Estimates, from a fitted model

Columns: ML-estimated lattice thermal conductivity κ_L [W/mK]; ML-estimated Young's modulus [GPa]
Fe2Co2Pt (Im-3m) | 12.0 189
Ce0.182Ru0.728Fe4Sb11.97 | 1.66 144
GeBSbS4 | 1.87 33.9
Ge3Ru | 3.24 179
Cu2CdSnO4 | 5.9 89